Estimates, from a fitted model

For each compound: ML-estimated energy gap [electron volts]; ML-estimated point of fusion [K]; ML-estimated high-frequency dielectric constant
BaSnCl0.6F5.4, 5.98, 1073, 2.28
Ba4Pd0.3Sn0.7O6 (space group R-3c, No. 167), 2.16, 1790, 4.05
TlSbP2S6 (space group P2_1, No. 4), 2.35, 780, 6.7
BaTmGaO4, 4.97, 1933, 3.67
HI0.04Br0.96, 6.05, 206, 2.93
Rb3BaBi2Cl11, 3.41, 830, 3.25
Rb0.96K0.04IO3 (space group R3m, No. 160), 3.95, 733, 3.29
Al0.08Sn0.92O2, 4.02, 1981, 3.92
Na2Sc2SiSeS, 1.04, 1456, 8.2
CsSb0.75P0.25, 0.75, 856, 6.9
Ba0.25Sr0.25NbO3 (space group Pnma, No. 62), 3.35, 1831, 4.90
(NH4)2PdCl6 (ammonium hexachloropalladate), 2.46, 415, 3.08
La1.2Sr2.646Fe0.054IrO7.35 (space group R-3m, No. 166), 1.04, 1900, 5.2
SmVS4, 1.51, 1405, 7.2
AlAg0.15Cu0.85Se2, 2.65, 1346, 5.9
Ba3Sb2, 0.81, 1617, 10.0
Ca3PN3, 1.69, 1688, 5.4
Cd7Ag2P2Se4S7, 2.10, 1141, 6.4
BaYCoP2O5, 2.26, 1675, 3.80
NaRu3(BiO3)4, 0.51, 1278, 9.1
KHgSbTe3, 0.99, 722, 10.6
Ti1.35V0.65N3.03O0.12, 1.15, 1851, 10.8
MgCr1.7Zn0.3O4, 3.11, 2420, 4.02
F (fluorine), 6.13, 78.0, 2.24